Surrogate-model predictions

Calculations on a Zr2Ni (101) [I4/mcm]/LSO (20-1) [C2/c] junction with surrogate r²SCAN+rVV10 (remark: this method failed a lab check: work of separation) yield an interfacial work of separation of 1.79 J/m2.

With surrogate r²SCAN+rVV10, we obtain for a film of osmium (0001) on CuAl2-type dinickel boride (112) (remark: this method has passed no lab check, and failed one on pairs that react) an interfacial work of separation of 4.82 J/m2.

With surrogate r²SCAN+rVV10, we obtain for a film of copper (001) on scheelite-type YLF (101) (remark: this method failed a lab check: a work of adhesion's change between two substrates) an interfacial work of separation of 0.48 J/m2.

Calculations on a ruthenium dioxide (110) [P4_2/mnm]/scandium dodecaboride (110) [Fm-3m] junction with surrogate r²SCAN+rVV10 yield an interfacial work of separation of 3.83 J/m2.

With surrogate r²SCAN+rVV10, we obtain for an YMg (110) [Pm-3m]/AlGaN2 (100) [Pmc2_1] [wurtzite (11-20)] junction (remark: this method failed a lab check: work of separation) an interfacial work of separation of 2.5 J/m2.

Calculations on a chromium aluminum carbide (0001) [P6_3/mmc]/hafnium (0001) [P6_3/mmc] junction with surrogate r²SCAN+rVV10 yield an interfacial work of separation of 4.96 J/m2.

With surrogate r²SCAN+rVV10, we obtain for Pt3Sn(111) on RhSi(001) (FeSi structure) (remark: this method has passed no lab check, and failed one on pairs that react) an interfacial work of separation of 2.76 J/m2.

Calculations on Pm-3m TmIn3(111) on R-3 ScCl3(0001) with surrogate r²SCAN+rVV10 (remark: this method failed a lab check: work of separation) yield an interfacial work of separation of 0.39 J/m2.